ML-DFT-HSE06 gives a Se dopant on a Te site in CuMgInTe3 (No. 122) (remark: further charges may be stable) a transition level below conduction band (+1/0) of 1.75 eV. ML-DFT-HSE06 predicts that a S dopant on a P site in ordered Ga0.25Al0.75P (No. 215) (remark: further charges may be stable) has a transition level below conduction band (+1/0) of 0.03 eV. ML-DFT-HSE06 predicts that interstitial O in Mn3TiO8 (No. 154) (remark: further charges may be stable) has a transition level below conduction band (+1/0) of 1.65 eV. ML-r2SCAN with HSE06 band edges predicts that H in an interstitial position in ordered Mg0.125Zn0.875O (No. 8) (remark: further charges may be stable) has a transition level below conduction band (+1/0) of 0.02 eV. ML-DFT-HSE06 predicts that F on Se's site in Bi2Se3 (Pnma) (remark: further charges may be stable) has a transition level below conduction band (+1/0) of 0.00 eV. ML-DFT-HSE06 gives an Al dopant on a Mg site in ordered Mg0.4Zn0.6Se0.2S0.8 (No. 119) (remark: further charges may be stable) a transition level below conduction band (+1/0) of 0.03 eV. ML-r2SCAN with HSE06 band edges predicts that a Ni dopant on a Fe site in iron(III) oxide (Fe2O3) (No. 12) (remark: further charges may be stable) has a transition level below conduction band (+1/0) of 2.33 eV. ML-DD-RSH-CAM gives a Cr dopant on a Sn site in Sr2Sn (No. 62) (remark: further charges may be stable) a transition level below conduction band (+1/0) of 0.56 eV. ML-r2SCAN with HSE06 band edges gives the Zr vacancy in ordered Zr0.75Ti0.25O2 (No. 3) (remark: further charges may be stable) a transition level below conduction band (+1/0) of 3.53 eV. ML-DFT-HSE06 predicts that H on Se's site in CaSe (Fm-3m) (remark: further charges may be stable) has a transition level below conduction band (+1/0) of 1.91 eV. ML-DFT-HSE06 predicts that Cl on S's site in K2ZnSb(SH)S3 (P-1) (remark: further charges may be stable) has a transition level below conduction band (+1/0) of 1.73 eV. ML-DFT-HSE06 gives a Pd dopant on a Te site in magnesium telluride (MgTe) (No. 216) (remark: further charges may be stable) a transition level below conduction band (+1/0) of 2.64 eV. ML-r2SCAN with HSE06 band edges gives an In antisite on the Hg site in Ag2HgIn2S5 (No. 8) (remark: further charges may be stable) a transition level below conduction band (+1/0) of 0.01 eV. ML-r2SCAN with HSE06 band edges gives P on Se's site in PtSnSe (Pca21) (remark: further charges may be stable) a transition level below conduction band (+1/0) of 0.60 eV. ML-DFT-HSE06 gives La on Ca's site in Ca3SiO (Pnma) (remark: further charges may be stable) a transition level below conduction band (+1/0) of 0.00 eV. ML-DFT-HSE06 predicts that a Gd dopant on a Mg site in MgGeAsP (No. 24) (remark: further charges may be stable; 4f levels left out) has a transition level below conduction band (+1/0) of 0.06 eV. ML-DFT-HSE06 predicts that H in an interstitial position in ordered Sc2Se0.5S2.5 (No. 12) (remark: further charges may be stable) has a transition level below conduction band (+1/0) of 0.02 eV. ML-DFT-HSE06 predicts that a Si dopant on a S site in ScPSe3S (No. 2) (remark: further charges may be stable) has a transition level below conduction band (+1/0) of 1.14 eV. ML-DFT-HSE06 predicts that a F dopant on an O site in SrO3 (No. 41) (remark: further charges may be stable) has a transition level below conduction band (+1/0) of 3.93 eV. ML-r2SCAN with HSE06 band edges predicts that an Al antisite on the Cd site in CdAl2Si2O8 (No. 2) (remark: further charges may be stable) has a transition level below conduction band (+1/0) of 0.60 eV. ML-DFT-HSE06 gives interstitial O in BaZr(PO4)2 (No. 12) (remark: further charges may be stable) a transition level below conduction band (+1/0) of 4.39 eV. ML-DD-RSH-CAM gives V on Ti's site in ScAlTiO5 (Pbca) (remark: further charges may be stable) a transition level below conduction band (+1/0) of 2.78 eV. ML-DFT-HSE06 predicts that a La dopant on a Ba site in Ba2CaO3 (No. 71) (remark: further charges may be stable) has a transition level below conduction band (+1/0) of 0.00 eV. ML-DFT-HSE06 gives Li in an interstitial position in scandium(III) selenide (Sc2Se3) (No. 12) (remark: further charges may be stable) a transition level below conduction band (+1/0) of 0.01 eV. ML-r2SCAN with HSE06 band edges gives a W dopant on a Si site in sodium silicide (NaSi) (No. 15) (remark: further charges may be stable) a transition level below conduction band (+1/0) of 0.88 eV. ML-r2SCAN+rVV10 with HSE06 band edges gives Hf on Sc's site in ScPSe3O (P-1) (remark: further charges may be stable) a transition level below conduction band (+1/0) of 0.37 eV. ML-r2SCAN with HSE06 band edges gives a Si dopant on a N site in C7H5N5 (No. 11) (remark: further charges may be stable) a transition level below conduction band (+1/0) of 2.85 eV. ML-r2SCAN with HSE06 band edges gives interstitial Sr in Sr2CaTeO6 (No. 225) (remark: further charges may be stable) a transition level below conduction band (+1/0) of 1.19 eV. ML-r2SCAN with HSE06 band edges predicts that a F dopant on a Se site in Cu2CdSiTeSe3 (No. 8) (remark: further charges may be stable) has a transition level below conduction band (+1/0) of 0.00 eV. ML-DFT-HSE06 gives a Si dopant on a Ga site in HgGa4P4Se (No. 160) (remark: further charges may be stable) a transition level below conduction band (+1/0) of 0.00 eV. ML-DFT-HSE06 predicts that a N dopant on an O site in Na14Ga2Te3O7 (No. 225) (remark: further charges may be stable) has a transition level below conduction band (+1/0) of 2.47 eV. ML-r2SCAN+rVV10 with HSE06 band edges gives a Ti dopant on a Se site in TeSe2 (No. 166) (remark: further charges may be stable) a transition level below conduction band (+1/0) of 0.03 eV.